- tetragonal Cs3Li3O12SeTe2 (space group I-4, #82): ML-r2SCAN shear modulus 12.7 GPa
- monoclinic GeNiO3 (space group C2/c, #15), (110) surface plane, from the bulk band edges: ML-r2SCAN+U VBM depth below vacuum 7.38 eV
- orthorhombic ordered Cr3Si0.5Ge0.5RuW (space group Pmmn, #59): ML-r2SCAN shear modulus 125 GPa
- MnZn3 (space group R-3m): ML-r2SCAN shear modulus 51 GPa
- tetragonal Er7Co4InGe12 (erbium cobalt indium germanide) (space group P4/m, #83): ML-r2SCAN intraband plasma frequency 2.53 eV
- monoclinic C15H11BF2N2 (space group C2/c, #15): ML-r2SCAN+rVV10 valence-band hole effective mass 5.5 m₀
- tetragonal Al2GeTe (space group I-42d, #122), H on the Te site (H(Te)): an ML model of the study of a defect (r2SCAN, against HSE06's band edges) (remark: further charges may be stable) defect formation enthalpy at mid-gap E_F under the growth conditions most favourable to the defect 1.79 eV
- ML molybdenum disulfide supported on copper (111): ML-r2SCAN+rVV10 with HSE06 band edges (remark: this method failed a lab check) electron barrier height 0.50 eV
- orthorhombic SrCa2Se3 (strontium calcium selenide) (space group Immm, #71): ML-r2SCAN+rVV10 (remark: without LO-TO splitting) highest phonon wavenumber at q = 0 (without LO–TO splitting) 210 cm-1
- potassium tantalate/Sr0.5Pb0.5HfO3 on AgTa0.25Nb0.75O3(001): an ML model of a dielectric-dependent hybrid + spin-orbit coupling (remark: this method failed a lab check) valence band offset ΔE_v (positive if lower in the second layer) -1.13 eV
- indium (101)/andalusite-type Al2SiO5 (101): ML-r2SCAN+rVV10 with HSE06 band edges electron barrier height 2.44 eV
- amorphous germanium-arsenic-tellurium (28 at.% Ge, 24 at.% As and 48 at.% Te): ML-r2SCAN (remark: a learned potential made the glass) low-frequency dielectric constant 22.9
- hexagonal tantalum diboride (10-11)/perovskite yttrium scandate (001) Schottky contact: ML-r2SCAN+rVV10 with HSE06 band edges (remark: this method failed a lab check) electron barrier height 2.63 eV
- amorphous Si-Al-La-O (cation ratio Si:Al:La = 56:35:9): an ML model of a learned potential density 2.78 g/cm^3
- amorphous germanium-arsenic-selenium-sulfur (15 at.% Ge, 9 at.% As, 68 at.% Se and 8 at.% S): ML-r2SCAN with HSE06's shift (remark: a learned potential made the glass; this method failed a lab check) predicted optical band gap E_g from the Tauc plot 1.76 eV
- hexagonal La-Cu-Sn compound LaCu2Sn (space group P6_3/mmc, #194): ML-r2SCAN intraband plasma frequency 4.00 eV
- amorphous Hf-Ti-Al-O (cation ratio Hf:Ti:Al = 68:17:15): ML-r2SCAN+rVV10 (remark: a learned potential made the glass) Young's modulus 148 GPa
- Pt8CuAg13Ge2 (space group Cm), (021) surface: ML-r2SCAN specific surface energy 1.16 J/m2
- monoclinic Ni2Cu3Se (nickel copper selenide) (space group C2/m, #12): ML-r2SCAN+rVV10 intraband plasma frequency 3.43 eV
- film of rock-salt neodymium antimonide (100) on tetragonal titanium trialuminide (112): ML-r2SCAN+rVV10 (remark: this method failed a lab check) work of separation per unit area 1.52 J/m2
- amorphous SiO2/HfO2 with a mixed-oxide dipole layer (75% Cs, 25% Na): ML-r2SCAN (remark: a learned potential made the glass; this method failed a lab check; the HfO2 is largely crystalline) threshold voltage shift -2.174 V
- ML α-In2Se3 (octahedral indium down) supported on tungsten (110): ML-r2SCAN+rVV10 work of adhesion W_adh for rigid separation 5.17 J/m2
- KNbO3/BaSnO3 on KTaO3(001): an ML model of a dielectric-dependent hybrid + spin-orbit coupling (remark: this method failed a lab check) valence band offset ΔE_v (positive if lower in the second layer) 0.54 eV
- C15H15Br2NO4 (space group P-1): ML-r2SCAN and r2SCAN+rVV10 static ε_r 4.09